CsP₂ScSe₆ (Cm, monoclinic) by ML-r2SCAN+rVV10 and r2SCAN => hole polaron mass 2.30 m_e
P2SO6 (P-6m2) by ML-r2SCAN+rVV10 and r2SCAN => hole polaron mass 6.9 m_e
MgS₃Zr (Pnma, orthorhombic) by ML-DFT (r2SCAN) => hole polaron mass 1.02 m_e
BeS₄Zn₃ (I4̄2m, tetragonal) by ML-DFT (r2SCAN) => hole polaron mass 0.87 m_e